ML-r2SCAN+rVV10 with HSE06 band edges predicts that monolayer ZrNCl on Nb(110) (remark: this method failed a lab check) has an n-SBH of -0.15 eV.
ML-r2SCAN meta-GGA gives the (110) surface of Ti3Bi (I4/mcm) a work function Φ of 4.07 eV.